ML-r²SCAN+rVV10 gives Mg(10-10)/Fe3Al(110), lattice match 3 (remark: this method failed a lab check) a work of separation of 2.36 J/m².

ML-r²SCAN predicts that CaSn(PO4)2 (space group C2/m) has a mean linear thermal expansion at 300 K of 9.0 ppm/K.

ML-r²SCAN+rVV10 predicts that the V–S antisite pair in VAuS2 (space group P63/mmc, No. 194) (charge: 0) has an energy to exchange two nearby atoms of 7.73 eV.

an ML model of the study of a defect (r²SCAN+rVV10, against HSE06's band edges) gives interstitial N in In2Ag2Se3S (space group C2, No. 5) (remark: further charges may be stable) a defect's formation energy in mid-gap, under the growth that favours it of 3.90 eV.

ML-r²SCAN gives MgSc2AgIr (space group P4mm) a resistivity at 300 K of 16.8 μΩ cm.

ML-r²SCAN gives the (11-20) surface of TiGaO3 (space group R3c) an adsorption energy of N by r2SCAN of 0.00 eV.

ML-HSE06 + spin-orbit coupling predicts that a HgCdS (12.5% Hg)/Hg0.25Zn0.375Mg0.375S0.4375Se0.5625 heterostructure on a (001) GaSb substrate (remark: this method failed a lab check) has a hole barrier from the first layer into the second of -0.23 eV.

ML-r²SCAN+D4 gives GeSBrCl (space group Pna21) a bulk modulus of 8.0 GPa.

ML-GGA-PBEsol gives TaHSe (space group P-3m1) a resistivity at 300 K of 44.2 μΩ cm.

ML-r²SCAN gives GaNb/a-HfSiO4 (remark: a learned potential made the glass) a unrelaxed work of separation of 0.60 J/m².

ML-HSE predicts that C8H5N5 (space group P-1, No. 2) has an electronic permittivity of 2.93.

ML-r²SCAN+rVV10 predicts that AgLaSrSe3 (space group P-1, No. 2) (T = 300 K) has an isotopically pure lattice thermal conductivity of 1.21 W/(m K).

ML-r²SCAN gives amorphous SiO2/HfO2 with an oxide layer of 50% Ba and 50% Te (remark: a learned potential made the glass; this method failed a lab check; the HfO2 is largely crystalline) a threshold shift of -1.040 V.

ML-r²SCAN+rVV10 predicts that IrPtSe6 (space group R-3, No. 148) has a shear modulus of 39.8 GPa.

ML-r²SCAN+rVV10 predicts that GaBa2GeAs (space group P21/m, No. 11) (T = 300 K) has an isotopically pure lattice thermal conductivity of 1.77 W/(m K).

ML-r²SCAN with HSE06 band edges predicts that B incorporated on the Cd sublattice in CdMg3O4 (space group P4/mmm, No. 123) (remark: further charges may be stable) has a transition level above valence band (+1/0) of 2.99 eV.